La4PdTe3 [Cmmm] was studied in ML-r2SCAN+rVV10, where its optical absorption per unit volume of a small spherical particle in water between 400 and 700 nm equals 13.3 μm²/μm³.

Within ML-r²SCAN, CuAu2Ir [P4/mmm] is found to have a Fermi-level density of states of 0.516 per eV per atom.